Surrogate-model predictions

Pt2Ge3(001) on top of Cr3C(010) was studied in surrogate r2SCAN+rVV10, where its work of separation equals 4.19 J m-2.
B(01-12) on top of rhombohedral InSe(0001) was studied in surrogate r2SCAN+rVV10, where its work of separation equals 1.81 J m-2.
V3S(110) on top of SrHCl(001) was studied in surrogate r2SCAN+rVV10 (remark: this method failed a lab check: work of separation), where its work of separation equals 0.45 J m-2.
Ta4N5(001) on top of Mo(100) was studied in surrogate r2SCAN+rVV10, where its work of separation equals 4.33 J m-2.
Within surrogate r2SCAN+rVV10, WC(10-10) on top of Li(100) is found to have a work of separation of 2.87 J m-2.
Within surrogate r2SCAN+rVV10, VRh3(111) on top of Cu3Au(100) is found to have a work of separation of 3.96 J m-2.
SnO(001) on top of CdZnTe2(001) [zincblende (100)] was studied in surrogate r2SCAN+rVV10, where its work of separation equals 0.28 J m-2.
Within surrogate r2SCAN+rVV10, I4/mcm TiSb2(101) on P4/mmm TiAl(110) is found to have a work of separation of 2.28 J m-2.
PrMg(110) on top of LaTaO4(100) was studied in surrogate r2SCAN+rVV10 (remark: this method failed a lab check: work of separation), where its work of separation equals 1.29 J m-2.
Pm-3m MgPd(111) on Fd-3m Ge(110) was studied in surrogate r2SCAN+rVV10 (remark: this method failed a lab check: work of separation), where its work of separation equals 2.29 J m-2.
the Hf(0001)–Na2O(110) interface was studied in surrogate r2SCAN+rVV10 (remark: this method failed a lab check: a work of adhesion's change between two substrates), where its work of separation equals 1.98 J m-2.
Within surrogate r2SCAN+rVV10, CoGa3(111) on top of PbSe(111) (remark: this method failed a lab check: work of separation) is found to have a work of separation of 0.93 J m-2.
Within surrogate r2SCAN+rVV10, the Re(0001)–LaAlO3(11−20) interface (remark: this method failed a lab check: a work of adhesion's change between two substrates) is found to have a work of separation of 1.48 J m-2.
Within surrogate r2SCAN+rVV10, P63/mmc CuScO2(11-20) on P4/nmm NdOCl(001) is found to have a work of separation of 0.55 J m-2.
ZnF2(110) on top of HfPdSn(100) was studied in surrogate r2SCAN+rVV10, where its work of separation equals 1.33 J m-2.
Within surrogate r2SCAN+rVV10, RuO2(101) on top of Cu2WS4(001) (remark: this method failed a lab check: work of separation) is found to have a work of separation of 0.34 J m-2.